{"compound": "Sc2GaO3", "space_group": "Cmcm", "system": "(100) surface", "method": "ML-DFT (r2SCAN)", "surface energy [J/m²]": 0.82}
{"compound": "Ge4 Rh2 Zr3", "space_group": "No. 87", "method": "ML-DFT (r2SCAN)", "energy of formation [eV per atom]": -0.83}
{"compound": "P42/mmc PtS(001) on Fd-3m Si(111)", "method": "ML-r²SCAN+rVV10 with HSE06 band edges", "valence offset (film less substrate) [eV]": -0.22}
{"compound": "amorphous Zr76As24 oxide", "method": "ML-r²SCAN+rVV10", "remark": "a learned potential made the glass", "Young's modulus [GPa]": 115}
{"compound": "AlxGa1−xSb (x = 0.9375)–AlP heterointerface (substrate: In0.3125Ga0.6875Sb(001))", "method": "ML-HSE06 with spin–orbit coupling", "remark": "this method failed a lab check", "hole barrier from the first layer into the second [eV]": 0.44}
{"compound": "Tl3Ca/a-Al2O3 interface", "method": "ML-DFT (r2SCAN)", "remark": "a learned potential made the glass", "unrelaxed work of separation [J/m²]": 1.31}
{"compound": "Ge1 In2 N4 Zn1", "space_group": "No. 121", "system": "S-on-N substitution", "method": "ML-hybrid DFT (HSE06)", "remark": "further charges may be stable", "transition level above valence band (0/-1) [eV]": 2.01}
{"compound": "Sc3 Se6 Tl1", "space_group": "No. 11", "system": "Br in an interstitial position, under the most favorable growth conditions for the defect", "method": "ML-r²SCAN+rVV10 with HSE06 band edges", "remark": "further charges may be stable", "formation energy with Fermi level in mid gap [eV]": 1.96}